Estimated by a model fitted to DFT

When the Br_N–V_N complex in the +3 charge state in wurtzite GaN is calculated with ML-r2SCAN, the migration barrier is 4.01 eV.
We ran surrogate r2SCAN on Mn migration by the interstitial mechanism in GeO2 (P42/mnm) (rutile, charge +2) and found that its migration barrier is 0.5 eV.
We ran estimated HSE06 on the Nb interstitial [+2] in HfSiO4 (zircon-type) and found that its diffusion barrier is 0.56 eV.
We ran ML-predicted r2SCAN on migration of interstitial Fe in Cu2O (Pn-3m) (cuprite, charge +2) and found that its diffusion barrier is 0.38 eV.
When the +2 state of Ta atom at an interstitial site in ZnS (F-43m) (zinc-blende) is calculated with surrogate r2SCAN, the rate-limiting migration barrier is 1.11 eV.
We ran ML-HSE06 on interstitial Be atoms with charge +2 in C (diamond-cubic) and found that its migration enthalpy is 1.34 eV.
When Pd migration by the interstitial mechanism in TiO2 (P42/mnm) (rutile, charge +4) is calculated with estimated r2SCAN, the migration barrier is 1.36 eV.
When Lu on interstitial sites [+3] in LiTaO3 (rhombohedral) is calculated with estimated r2SCAN, the migration barrier is 3.11 eV.
We ran ML-estimated r2SCAN on the interstitial P atom, q = +1 in Hf0.5Zr0.5O2 in hafnia's polar orthorhombic form, with Hf and Zr in alternate (001) planes and found that its migration barrier is 1 eV.
We ran surrogate HSE06 on interstitially diffusing Cu carrying total charge +2 in SiC (4H) and found that its migration barrier is 1.73 eV.
We ran ML-estimated HSE06 on Hf(i) [+2] in ZnTe (zinc-blende) and found that its migration barrier is 1.58 eV.
When diffusing F interstitials in fluorite-type NiSi2 is calculated with ML-estimated r2SCAN, the diffusion barrier is 0.74 eV.